# ML estimates for possibly hypothetical materials (not simulated directly)

ML-r2SCAN+rVV10 run on monolayer SnS2 on Fe(110) finished: Wad (unrelaxed) = 5.8 J/m2
ML-r2SCAN+rVV10 run on single-layer MoSe2 supported on 1T-TaSe2 finished: Wad (unrelaxed) = 0.3 J/m2
ML-r2SCAN+rVV10 run on single-layer PdS2 supported on graphite finished: Wad (unrelaxed) = 0.3 J/m2
ML-r2SCAN+rVV10 run on single-layer PdSe2 supported on Ru(0001) finished: Wad (unrelaxed) = 3.4 J/m2
ML-r2SCAN+rVV10 run on single-layer ZrSe2 supported on Nb(110) finished: Wad (unrelaxed) = 2.2 J/m2
ML-r2SCAN+rVV10 run on single-layer ZrNCl supported on Sb(01-12) finished: Wad (unrelaxed) = 0.3 J/m2
ML-r2SCAN+rVV10 run on single-layer PtSe2 supported on Zn(0001) finished: Wad (unrelaxed) = 0.6 J/m2
ML-r2SCAN+rVV10 run on single-layer GeS supported on Al(110) finished: Wad (unrelaxed) = 1.1 J/m2
ML-r2SCAN+rVV10 run on single-layer WSSe (Se side down) supported on Rh(110) finished: Wad (unrelaxed) = 1.4 J/m2
ML-r2SCAN+rVV10 run on single-layer Bi2Se3 supported on IrTe2 finished: Wad (unrelaxed) = 0.3 J/m2
ML-r2SCAN+rVV10 run on single-layer WSi2N4 supported on Co(0001) finished: Wad (unrelaxed) = 0.5 J/m2
ML-r2SCAN+rVV10 run on single-layer Bi2Se3 supported on Ti(0001) finished: Wad (unrelaxed) = 5.7 J/m2